Estimates for ideal, clean interfaces

Formula  Theory  Remark  Interfacial work of separation [J m⁻²]
hcp Os(10-10) on top of tetragonal BiOBr(001)  ML-predicted r2SCAN+rVV10  this method failed a lab check: work of separation  0.56
Pm-3m TbMg(100) on P63mc BeO(10-10)  ML-predicted r2SCAN+rVV10  this method failed a lab check: work of separation  1.41
trigonal Ta2C(01-11) on top of tetragonal Nb3Si2(111)  ML-predicted r2SCAN+rVV10  -  4.28
tetragonal Pd4S(001) on top of MoSi2-type OsAl2(001)  ML-predicted r2SCAN+rVV10  this method failed a lab check: work of separation  4.49
rhombohedral Sb(0001) on top of hexagonal Tm(0001)  ML-predicted r2SCAN+rVV10  -  1.77
cubic YSb(100) on top of NaCl-type ThSe(100)  ML-predicted r2SCAN+rVV10  -  1.01
Be(0001) on a HfO2(111) (baddeleyite type) substrate  ML-predicted r2SCAN+rVV10  this method failed a lab check: a work of adhesion's change between two substrates  1.09
Fm-3m Pt(110) on Pnma BaSi2O5(100)  ML-predicted r2SCAN+rVV10  this method failed a lab check: work of separation  0.72